# Predictions of a model fitted to DFT for real and hypothetical materials (not first-principles results)

According to ML-r2SCAN+rVV10, Sb0.47Te0.31S0.22 glass (remark: a learned potential made the glass) has a Young's modulus of 21.5 GPa.
At the ML-r2SCAN+rVV10 level, Si0.43Sr0.43Al0.14O1.5 glass (remark: a learned potential made the glass) shows a Young's modulus of 67 GPa.
According to ML-r2SCAN+rVV10, Ge0.42Se0.36Te0.22 glass (remark: a learned potential made the glass) has a Young's modulus of 24.9 GPa.
At the ML-r2SCAN+rVV10 level, amorphous Sb10Se71Te19 (remark: a learned potential made the glass) shows a Young's modulus of 15.5 GPa.
At the ML-DFT (r2SCAN) level, Ni0.62Hf0.19N0.19 glass (remark: a learned potential made the glass; the modulus is about 15% above a fully relaxed glass's) shows a Young's modulus of 133 GPa.
At the ML-r2SCAN+rVV10 level, a-BSrZrOxNy (B:Sr:Zr = 44:39:17, O:N = 80:20) (remark: a learned potential made the glass) shows a Young's modulus of 61 GPa.
At the ML-r2SCAN+rVV10 level, Nb0.57W0.43O2.72 glass (remark: a learned potential made the glass) shows a Young's modulus of 43.9 GPa.
According to ML-r2SCAN+rVV10, amorphous Ge38Ta36Ba26 oxide (remark: a learned potential made the glass) has a Young's modulus of 62 GPa.